Surrogate-model predictions

Calculations on the P2₁3 CoSi(110)/Pm-3m Ba₃SnO(110) interface with surrogate r2SCAN+rVV10 yield an ideal work of separation (W_sep) of 1.41 J/m².

Calculations on the P6₃/mmc V₂AlC(0001)/P6₃mc CdS(0001)A interface with surrogate r2SCAN+rVV10 (remark: this method failed a lab check: work of separation) yield an ideal work of separation (W_sep) of 2.95 J/m².

With surrogate r2SCAN+rVV10, we obtain for the Ibam Ba₂ZnBi₂(110)/F-43m BeSe(110) interface an ideal work of separation (W_sep) of 0.51 J/m².

Calculations on the P4/mmm PdHg(101)/P6₄22 TaSi₂(10-11) interface with surrogate r2SCAN+rVV10 yield an ideal work of separation (W_sep) of 2.52 J/m².

Calculations on I-42d CuInSe2(101) on F-43m ScNiSb(110) with surrogate r2SCAN+rVV10 yield an ideal work of separation (W_sep) of 1.3 J/m².

Calculations on Pm-3n Nb3Sn(100) on C2/m AlNbO4(20-1) with surrogate r2SCAN+rVV10 (remark: this method failed a lab check: work of separation) yield an ideal work of separation (W_sep) of 1.17 J/m².

Calculations on P42/mnm IrO2(110) on P42/mnm MgSb2O6(001) with surrogate r2SCAN+rVV10 (remark: this method failed a lab check: work of separation) yield an ideal work of separation (W_sep) of 1.97 J/m².

Calculations on the P6₃/mmc TaS₂(0001)/P-3m1 CaI₂(0001) interface with surrogate r2SCAN+rVV10 (remark: this method failed a lab check: work of separation) yield an ideal work of separation (W_sep) of 0.21 J/m².

Calculations on P-4m2 AlInAs2(112) [zincblende (110)] on Fddd Sc2Te3(001) with surrogate r2SCAN+rVV10 yield an ideal work of separation (W_sep) of 1 J/m².

Calculations on the Pm-3m Pd₃Sn(100)/C2/m Al₂O₃(100) interface with surrogate r2SCAN+rVV10 (remark: this method failed a lab check: work of separation) yield an ideal work of separation (W_sep) of 0.97 J/m².

Calculations on Pm-3n Mo3Ga(100) on I41/amd YSi2(001) with surrogate r2SCAN+rVV10 yield an ideal work of separation (W_sep) of 3.64 J/m².

Calculations on Ccce AuSn4(010) on P21/c Ag2SiS3(001) with surrogate r2SCAN+rVV10 (remark: this method failed a lab check: work of separation) yield an ideal work of separation (W_sep) of 0.46 J/m².